Mn$_{5}$Mg$_{7}$O$_{12}$ (P3m1, trigonal) | ML-HSE | estimated band gap 3.48 eV
BiNi$_{2}$Al$_{4}$Ti$_{2}$LiO$_{14}$ (Cm, monoclinic) | ML-HSE | estimated band gap 3.37 eV
NaPtHF$_{6}$ (C2/c, monoclinic) | ML-HSEsol | estimated band gap 4.50 eV
Tb$_{2}$BaS$_{3}$O (P4$_{2}$, tetragonal) | ML-DD-RSH-CAM (remark: 4f levels left out) | estimated band gap 3.63 eV
Co$_{3}$LaSr$_{2}$O$_{8}$ (Pbcm, orthorhombic) | ML-HSE | estimated band gap 1.49 eV
MnCaF$_{4}$ (I4$_{1}$/a, tetragonal) | ML-HSE | estimated band gap 6.12 eV
C$_{4}$H$_{10}$N$_{2}$O (P2$_{1}$/c, monoclinic) | ML-HSE | estimated band gap 6.44 eV
Ru2Br3Cl3 (Pm) | ML-HSE | estimated band gap 0.95 eV
GaTeF (Pnnm) | ML-HSE | estimated band gap 2.89 eV
manganese gallium oxide (Imma, orthorhombic) | ML-HSE | estimated band gap 1.36 eV
BeZnGa2Ag2Te6 (Cm) | ML-HSE06+D3 | estimated band gap 1.30 eV
Sn$_{2}$CaF$_{6}$ (P$\bar{1}$, triclinic) | ML-GW (G0W0 from r2SCAN) | estimated band gap 5.83 eV
Cu2HfPtO8 (P2/m) | ML-HSE | estimated band gap 0.10 eV
In$_{4}$GeS$_{4}$ (Pa$\bar{3}$, cubic) | ML-G0W0 with spin-orbit coupling | estimated band gap 2.19 eV
Y(ClO$_{4}$)$_{3}$·3H$_{2}$O (P$\bar{1}$, triclinic) | ML-HSE | estimated band gap 7.96 eV
Zn$_{2}$MgTeS$_{2}$ (Imm2, orthorhombic) | ML-HSE | estimated band gap 2.82 eV
SnHgAg$_{2}$S$_{4}$ (I$\bar{4}$2m, tetragonal) | ML-GW (G0W0 from HSE06) | estimated band gap 1.09 eV
C$_{12}$H$_{22}$Nb$_{4}$O$_{10}$ (P$\bar{1}$, triclinic) | ML-HSE | estimated band gap 2.96 eV
CeInSbAsO6 (Pnma) | ML-HSE | estimated band gap 2.87 eV
VAgF$_{6}$ (I$\bar{4}$, tetragonal) | ML-HSE | estimated band gap 2.61 eV
As$_{2}$TeS$_{2}$ (Fdd2, orthorhombic) | ML-HSE | estimated band gap 1.65 eV
BaLi$_{2}$PH (Cmcm, orthorhombic) | ML-HSE | estimated band gap 1.84 eV
SnAlCuSe$_{4}$ (I$\bar{4}$, tetragonal) | ML-HSE | estimated band gap 1.66 eV
CuNa$_{4}$OF$_{4}$ (Ibam, orthorhombic) | ML-HSE | estimated band gap 3.64 eV
C29H32P4O4 (I-4) | ML-HSE | estimated band gap 5.06 eV
cesium metatitanate (Cmce, orthorhombic) | ML-HSE | estimated band gap 5.51 eV
Al$_{8}$HgZn$_{5}$PbSe$_{20}$ (I$\bar{4}$, tetragonal) | ML-HSE | estimated band gap 1.36 eV
CaLiScTe3 (Pnma) | ML-HSE | estimated band gap 1.42 eV
tetragonal TiHgK2Te4 (I-42m, #121) | ML-evGW0 | estimated band gap 1.89 eV
K2SrO2 (P-3m1) | ML-GW (G0W0 from r2SCAN) | estimated band gap 4.48 eV
InCr$_{3}$ (Fm$\bar{3}$m, cubic) | ML-HSE | estimated band gap 0.00 eV
ZrZnNa$_{2}$Si$_{2}$O$_{7}$F$_{2}$ (P2$_{1}$/c, monoclinic) | ML-HSE | estimated band gap 6.26 eV